Estimates, from a fitted model

# ML-estimated band gap energy [eV]; ML-estimated atomic volume [Å³]; ML-estimated Debye temperature [kelvin]; ML-estimated thermal conductivity [W/(m K)]; ML-estimated incompressibility [GPa]
Ti$_{0.96}$Se$_{0.04}$O$_2$, 3.13 10.95 681 5.6 195
Ta$_6$V$_{0.95}$P$_{0.05}$Sb$_3$O$_{25}$, 3.54 13.54 412 2.6 130
K1.5Cs4.5NbTlAs4, 1.08 37.6 127 0.46 17.1
Al$_5$Ga$_9$Sb$_{14}$, 1.09 28.6 279 14 58
AsK0.38Na0.62Se2, 1.92 27.6 174 0.9 18.1
Ag3SBr0.7I0.3, 1.04 22.4 140 0.24 44.8
NdTe2AgO6, 3.22 15.84 256 1.0 57
BaFeCoO$_2$ [#140], 0.77 15.38 323 2.8 93
Sn$_{1.03}$Te$_{0.97}$Se$_{0.03}$, 0.22 31.6 200 2.7 38.0
Tl$_2$Ag$_2$SnS$_4$, 1.89 24.7 153 0.39 26.5
TlAuI$_3$, 1.09 36.7 99.4 0.37 16.3
SrHgSiSe₄, 2.59 27.1 188 0.56 38.0
BaSiAg$_2$Te$_4$, 1.30 31.2 149 0.52 32.2
RbAlS$_3$, 3.08 26.6 210 1.0 18.3
Mg$_2$ZnS$_2$O$_9$, 7.24 11.59 509 2.5 71
Al$_{0.16}$Fe$_{1.84}$O$_3$ [#167], 2.26 10.05 592 8 209